crystal; space group; theory; bulk modulus B [GPa]
Ca4AlSi3; Imm2; ML-DFT-r2SCAN; 51.3
Ca3LaNiPd3Pt12; P4mm; ML-r2SCAN+rVV10; 170
CuPdAu; Pnma; ML-DFT-r2SCAN; 167
triclinic TlFe2(SO3)2(OLi)·Li2O; P-1; ML-r2SCAN+U+rVV10; 50.2
Li3Ca3Cu2Si4P9; P-1; ML-DFT-r2SCAN; 64
monoclinic ScCdSi3Te6Pd26; C2/m; ML-DFT-r2SCAN; 116
hexagonal LaGeAsO6; P-6c2; ML-DFT-r2SCAN; 164
cubic SnCuPdMn; F-43m; ML-DFT-r2SCAN; 128
trigonal WTa7Si16; P3_121; ML-DFT-r2SCAN; 202
Ca2LaTh3Ga10Si5; Pmma; ML-DFT-r2SCAN; 79
CuBe2GaTe4; Pmn21; ML-r2SCAN+rVV10; 59
Cr14CoPdC7; P3221; ML-DFT-r2SCAN; 167